# Values estimated by a neural network for real and hypothetical materials

BaCu<sub>2</sub>P<sub>13</sub> (barium copper phosphide) (P2<sub>1</sub>/c), O atom occupying a P lattice site (O<sub>P</sub>) by ML-HSE06 (remark: further charges may be stable) => (+/0) defect level above the top of the valence band 1.05 eV
MgSc<sub>2</sub>O<sub>4</sub> (magnesium scandium oxide) (Fd-3m), Sc self-interstitial (Sc<sub>i</sub>) by ML-r²SCAN with HSE06 band edges (remark: further charges may be stable) => (+/0) defect level above the top of the valence band 5.51 eV